Surrogate-model predictions (not calculations).

ML-r2SCAN run on PbTeO4 in C2/c, 300 K finished: κL (isotopically pure) = 3.18 W/(m K)
ML-r2SCAN+rVV10 run on LiHoSe2 in R3m, 300 K finished: κL (isotopically pure) = 3.8 W/(m K)
ML-r2SCAN run on ordered CdGeAs0.5P1.5 in C2, temperature: 300 finished: average lattice thermal conductivity κL at 300 K without isotope scattering (Boltzmann transport equation, r2SCAN) = 11.0 W/(m K)
ML-r2SCAN run on CdAl2S4 in I-4, 300 K finished: κL (isotopically pure) = 7.1 W/(m K)
ML-r2SCAN run on Li2ZnSiO4 in Pnma, 300 K finished: κL (isotopically pure) = 10.8 W/(m K)
ML-r2SCAN+rVV10 run on ordered KTe0.5Se1.5 in P2_1/c finished: average lattice thermal conductivity κL at 300 K without isotope scattering (Boltzmann transport equation, r2SCAN) = 0.48 W/(m K)
ML-r2SCAN+rVV10 run on Ga2SeS2 in P3m1, temperature: 300 finished: average lattice thermal conductivity κL at 300 K without isotope scattering (Boltzmann transport equation, r2SCAN) = 9.8 W/(m K)
ML-r2SCAN run on Hf2GeO6 in P4_2/mnm, temperature: 300 finished: average lattice thermal conductivity κL at 300 K without isotope scattering (Boltzmann transport equation, r2SCAN) = 10.7 W/(m K)
ML-r2SCAN run on ScSF in Pnma, 300 K finished: κL (isotopically pure) = 5.4 W/(m K)
ML-r2SCAN run on Fe4Y2O9 in P-3c1, at 300 K finished: κL (isotopically pure) = 4.5 W/(m K)
ML-r2SCAN+rVV10 run on Mg2CaSeS2 in Cmc2_1 finished: average lattice thermal conductivity κL at 300 K without isotope scattering (Boltzmann transport equation, r2SCAN) = 6.4 W/(m K)
ML-r2SCAN run on MgCd2F6 in P-31m, 300 K finished: κL (isotopically pure) = 4.1 W/(m K)
ML-r2SCAN+rVV10 run on BaGeS3 in Pnma finished: average lattice thermal conductivity κL at 300 K without isotope scattering (Boltzmann transport equation, r2SCAN) = 1.61 W/(m K)
ML-r2SCAN+U run on Mn2V2S3O15 in Cmme, 300 K finished: κL (isotopically pure) = 2.63 W/(m K)
ML-r2SCAN+rVV10 run on GeSe in P2_1/m, 300 K finished: κL (isotopically pure) = 3.7 W/(m K)
ML-r2SCAN run on Ba3Y6Zr3WO21 in P21/c finished: average lattice thermal conductivity κL at 300 K without isotope scattering (Boltzmann transport equation, r2SCAN) = 2.10 W/(m K)
ML-r2SCAN+rVV10 run on Nb3Cl8 in P-3m1, 300 K finished: κL (isotopically pure) = 6.2 W/(m K)
ML-r2SCAN+U run on NiMn4O5 in I4/m, 300 K finished: κL (isotopically pure) = 11.3 W/(m K)
ML-r2SCAN+rVV10 run on CsKTl3GaI6 in P-1 finished: average lattice thermal conductivity κL at 300 K without isotope scattering (Boltzmann transport equation, r2SCAN) = 0.240 W/(m K)
ML-r2SCAN+U run on CuPt2GaO6 in C2/m, 300 K finished: κL (isotopically pure) = 26.4 W/(m K)
ML-r2SCAN run on Sr7SnN6 in Ibam, 300 K finished: κL (isotopically pure) = 1.70 W/(m K)
ML-r2SCAN+rVV10 run on Hf2ZrN4 in Pnma, temperature: 300 finished: average lattice thermal conductivity κL at 300 K without isotope scattering (Boltzmann transport equation, r2SCAN) = 7.9 W/(m K)
ML-r2SCAN run on C15H18BrNO4S in P2_1 finished: average lattice thermal conductivity κL at 300 K without isotope scattering (Boltzmann transport equation, r2SCAN) = 1.12 W/(m K)
ML-r2SCAN run on BeW3O7 in P6_3, temperature: 300 finished: average lattice thermal conductivity κL at 300 K without isotope scattering (Boltzmann transport equation, r2SCAN) = 26.8 W/(m K)